Calculated results with some random noise added

formula; system; method; remark; result
α-gallium(III) nitride; calcium on the gallium site next to the nitrogen vacancy; approximate hybrid DFT (HSE06); -; trap level E_t − E_v (0/+1) 1.04 eV
3C-silicon carbide; phosphorus on the silicon site next to the silicon vacancy; approximate hybrid DFT (HSE06); "P_Si–v_Si can rearrange into a lower defect; v_Si can rearrange into a lower defect"; pairing energy ((P(Si)–V(Si))′ formed from P(Si)^• + V(Si)′ + e⁻, energy released on pairing) 0.91 eV
diamond cubic silicon; zinc substitutional next to a vacancy; approximate hybrid DFT (HSE06); -; pairing energy ((Zn(Si)–V(Si))′′ formed from Zn(Si)′′ + V(Si)^×, energy released on pairing) 2.19 eV
baddeleyite-type hafnia; niobium on the hafnium site next to scandium on the hafnium site; approximate hybrid DFT (HSE06); -; pairing energy ((Nb(Hf)–Sc(Hf))^× formed from Nb(Hf)^• + Sc(Hf)′, energy released on pairing) 0.22 eV